At the ML-DFT-r2SCAN level, RbGa2AsO5 (space group No. 195) shows an electron-polaron mass m_pol of 2.42 m_0. At the ML-DFT-r2SCAN level, K2Sr3Li8F16 (space group Pbam) shows an electron-polaron mass m_pol of 2.28 m_0.